Ir5Zn4Ga (P4/mmm) | ML-r2SCAN | elastic stiffness constant C13 184 GPa